Within ML-r2SCAN+U and HSE06, B6InMnO18Sr6 (space group No. 2) is found to have a total (electronic + ionic) dielectric constant of 9.9.
Within ML-r2SCAN+U, NaNiF3 (space group Pnma) (remark: without LO-TO splitting) is found to have a highest-frequency Γ mode without LO–TO splitting of 513 cm⁻¹.
Within ML-DFT-r2SCAN, Ba2Al2S5 (space group P21/c) is found to have a total (electronic + ionic) dielectric constant of 10.6.
The (10-1) surface of Ba4Y8Sb (space group C2/m) was studied in ML-DFT-r2SCAN, where its E_surf equals 0.57 J m-2.